compound & symmetry & system & method & remark & result \\
\hline
orthorhombic Ca₅Ge₂P₆(010) surface & Pbam, orthorhombic & - & ML-r2SCAN meta-GGA & - & ionization energy 2.4 eV \\
monoclinic Nb₆Ni₂Te₂₁Pd₄ & C2/m, monoclinic & - & ML-r2SCAN+rVV10, from the Fermi surface & - & directionally averaged Drude plasma energy 1.5 eV \\
amorphous Te₀.₈₂Ge₀.₀₉Si₀.₀₉ & - & - & ML-r2SCAN+D3 & a learned potential made the glass & formation energy E_f 0.1 eV per atom \\
monoclinic ordered BeSiAs₁.₅P₀.₅(101) surface & C2, monoclinic & - & ML-r2SCAN+rVV10 & - & surface energy per unit area 1.3 J/m^2 \\
monoclinic Ca₃AlN₃ & P2₁/c, monoclinic & magnesium dopant on an aluminum site (Mg(Al)) & ML-r2SCAN with HSE06 band edges & further charges may be stable & transition level ε(0/-) measured from the VBM 0.7 eV \\
amorphous Ga19Ge16Si7S58 & - & - & ML-r2SCAN+D3 & a learned potential made the glass & formation energy E_f -0.5 eV per atom \\
crystalline Ti3AlN4 on amorphous Al2O3 & - & - & ML-r2SCAN meta-GGA & a learned potential made the glass & unrelaxed work of adhesion 1.4 J/m^2 \\
amorphous As₀.₅₂Ge₀.₃₈Si₀.₁ & - & - & ML-r2SCAN meta-GGA & a learned potential made the glass & low-frequency dielectric constant 19 \\
amorphous W₀.₈₁P₀.₁₉ & - & - & ML-r2SCAN meta-GGA & a learned potential made the glass; the modulus is about 15% above a fully relaxed glass's & tensile modulus 225 GPa \\
amorphous Sn₀.₆Ge₀.₂₇Zn₀.₀₈Zr₀.₀₅O₁.₉₂ & - & - & ML-r2SCAN+rVV10 & a learned potential made the glass & ΔEf -1.8 eV per atom \\
orthorhombic Sr₂InAlTe₅ & Cmc2₁, orthorhombic & germanium dopant on an aluminum site (Ge(Al)) & ML-HSE06 hybrid DFT & further charges may be stable & transition level ε(+/0) measured from the VBM 0.6 eV \\
orthorhombic GeS (100) covered by hexagonal TaSi₂ (101̄0) & - & - & ML-r2SCAN+rVV10 & this method failed a lab check & interface separation energy 1.5 J/m^2 \\
orthorhombic Na₂Ge₂O₅ (sodium digermanate) & Pbcn, orthorhombic & - & ML-r2SCAN meta-GGA & - & predicted band gap Eg 3.7 eV \\
monoclinic CuTeSCl & P2₁/c, monoclinic & - & ML-r2SCAN+rVV10 & without LO-TO splitting & highest-frequency Γ mode without LO–TO splitting 353 cm^-1 \\
trigonal Mg₇TiNbO₆N₃ & P3m1, trigonal & - & ML-r2SCAN meta-GGA & - & modulus of rigidity 142 GPa \\
amorphous Zr48La34Y18 oxide & - & - & ML-r2SCAN+rVV10 & a learned potential made the glass & ΔEf -3.8 eV per atom \\